Surrogate-model predictions

At the ML-predicted HSE06 level, O-site S with an adjacent O vacancy, q = -2 in HfO2 (monoclinic) shows a long-range migration barrier of 3.54 eV.
According to ML-HSE06, a Ge_Si substitution next to an O_Si substitution in zircon (ZrSiO4) (remark: shallow levels aren't counted) has an energy of the -1/-2 transition below the conduction band bottom of 2.01 eV.
According to ML-HSE06, an extra Fe atom between lattice sites next to an extra H atom between lattice sites in bixbyite In2O3 (remark: shallow levels aren't counted) has a thermodynamic +3/+2 level above the valence band of 1.58 eV.
At the ML-predicted HSE06 level, a single O atom replacing As next to Re substituting for Al in zinc-blende AlAs (F-43m) (remark: shallow levels aren't counted) shows an energy of the 0/-1 transition above the valence band top of 1.44 eV.
At the ML-estimated r2SCAN level, Mn_i^+2 in Al2O3 (R-3c) (corundum) shows an energy barrier for diffusion (excluding formation) of 3.3 eV.
At the ML-estimated r2SCAN level, vacancy-mediated P_O (V_O partner) in the -1 charge state in SiO2 (α-quartz) shows a migration barrier of 4.84 eV.
At the ML-estimated HSE06 level, the Si_Ga-Ni_i complex in beta-Ga2O3 (remark: shallow levels aren't counted) shows a position of the +2/+1 level above the VBM of 2.83 eV.
According to ML-predicted HSE06, Zn substituting for Ga and the Cl_i defect side by side in wurtzite GaN (P63mc) (remark: shallow levels aren't counted) has a depth of the +1/0 level below the CBM of 3.18 eV.